Machine-learning estimates, not calculations

Formula; Space group; System; Theory; Result
Au; Fm-3m; Te(Au) diffusing via V(Au), fcc; ML-predicted r2SCAN; kinetic barrier to long-range diffusion 0.66 eV
ZnS; -; +2 state of diffusing Ta interstitials, zinc-blende; estimated r2SCAN; migration energy 1.37 eV